Rough figures, taken from calculations and perturbed at random.

Property: segregation energy per defect; system: the Rh Σ19(331) GB with F substituting for Rh at the open site; approximate r2SCAN (Ansatz, on a learned potential's structure, mesh ang: 32) value: -3.19 eV.
If you need the binding energy (positive if they attract) (F_O(+1) + v_Hf(+1) → F_O–v_Hf(+2)) for a substitutional F impurity at the O site adjacent to a Hf-site vacancy in HfSiO4 (I4_1/amd, tetragonal) (remark: the host may rearrange around F_O–v_Hf(+2); a lower state of F_O–v_Hf(+2) may be missing; the host may rearrange around v_Hf(+1)), approximate DFT-r2SCAN gives 1.65 eV.
Approximate r2SCAN+rVV10 puts the work of separation for a film of rhombohedral MoS2(0001) on Cu2ZnSiTe4(110) at about 0.08 J/m².
In this work, the electron barrier from the lower sheet into the upper for 1L-MoSeTe/1L-BiClTe at the approximate r2SCAN+rVV10 with HSE06 band edges level is 1.0 eV.
Modelling the Cu interstitial in baddeleyite-type HfO2 with approximate PBE0, one finds that the transition level above valence band (+1/-1) is 5.71 eV.
The predicted binding energy (positive if they attract) (Mg_Si(0) + P_Si(+1) → Mg_Si–P_Si(+1)) for a substitutional Mg impurity at the Si site adjacent to a substitutional P impurity at the Si site in β-Si3N4, using approximate PBE0, is 0.32 eV.
[approximate DFT-r2SCAN] The partition energy (inside Si0.5Ge0.5 less inside Ge) for substitutional In on Ge or Si sites at the Si0.5Ge0.5/Ge(001) interface (1.55·10¹⁴ at./cm²) (remark: the alloy is an ordered stand-in) is 0.2 eV.
In this work, the binding energy (positive if they attract) (B_Si(-1) + v_C(+1) → B_Si–v_C(0)) for B on Si's site next to a vacancy of C in 4H-SiC (P63mc) at the approximate DFT-r2SCAN level is 1.87 eV.
For silicon contacted by amorphous Pt0.50Si0.50 (sample 3) with As in place of Si at site 1 of plane 4 (4 neighboring Si atoms), the shift of the electron barrier expected from approximate HSE06+SOC is -1.07 eV.
